Output of a DFT surrogate for possibly hypothetical materials (not calculations):

We ran ML-r²SCAN on Ca2HgSi (space group No. 225) and found that its shear modulus of elasticity is 33.6 GPa.

When Hg4SbP3 (space group No. 7) is calculated with ML-r2SCAN+rVV10, the shear modulus of elasticity is 18.2 GPa.